Estimates, from a fitted model

ML-estimated forbidden gap [eV]
trigonal potassium aluminum tungstate [P-3m1] 4.86
Mg<sub>2</sub>H<sub>3</sub>Cl 4.22
Mg<sub>1.98</sub>Zn<sub>0.02</sub>GeSe<sub>4</sub> 2.03
SmMn2Cl8 3.30
ZnSc<sub>2</sub>Te<sub>0.05</sub>S<sub>3.95</sub> 1.98
LaBiO<sub>3</sub> (lanthanum bismuth oxide) 2.70
Li<sub>2</sub>Si<sub>3</sub>Se<sub>4.9</sub>S<sub>2.1</sub> 3.18
AgLa(Ge2O5)2 3.90
CsPbBr1.77Cl1.23 2.56
Tl<sub>0.05</sub>Te<sub>0.6</sub>Pb<sub>0.95</sub>Se<sub>0.35</sub>S<sub>0.05</sub> 0.31
Be<sub>4</sub>Sb<sub>3</sub> (beryllium antimonide) 0.66
FeBi(TeO<sub>3</sub>)<sub>3</sub> 2.43
Zn(In<sub>15</sub>Te<sub>23</sub>)<sub>2</sub> 1.07
GaSnPS 1.22
Mg<sub>3</sub>(AsS<sub>4</sub>)<sub>2</sub> 2.51
monoclinic Na<sub>2</sub>ZnO<sub>2</sub> (sodium zinc oxide) [P2<sub>1</sub>] 3.39
Lu<sub>0.28</sub>Ho<sub>0.72</sub>VO<sub>4</sub> (lutetium holmium vanadium oxide) 3.68
Sn<sub>0.95</sub>Ba<sub>0.05</sub>O (tin barium oxide) 1.44
Ba2LaTaO6 4.48
Ba<sub>0.98</sub>Ca<sub>0.02</sub>Si<sub>2</sub> (barium calcium silicide) 1.25
Sn<sub>0.86</sub>Ge<sub>0.14</sub>O 1.81
NaSr<sub>3.92</sub>Ba<sub>0.08</sub>Br<sub>3</sub>O<sub>6</sub> 3.97
KB<sub>15</sub> (potassium boride) 0.58
ZnAl<sub>1.24</sub>Ga<sub>0.76</sub>O<sub>4</sub> (zinc aluminum gallium oxide) 5.71
rhombohedral Bi<sub>2</sub>Te<sub>2.25</sub>S<sub>0.75</sub> [R-3m] 0.24
Na<sub>3</sub>Gd<sub>0.99</sub>Tb<sub>0.01</sub>Br<sub>6</sub> (sodium gadolinium terbium bromide) 4.60
Na<sub>2</sub>SrGePd<sub>3</sub>Se<sub>10</sub> 1.27
cubic Ce<sub>2</sub>CdSe<sub>4</sub> (cerium cadmium selenide) [I-43d] 1.92
CrNbS<sub>2</sub>O<sub>8</sub> 2.62
CsCdC<sub>3</sub>O<sub>3</sub>N<sub>3</sub> 4.84
Ce3Mg0.5Si0.9Ge0.1S7 2.40
V<sub>11</sub>(CuO<sub>15</sub>)<sub>2</sub> 1.68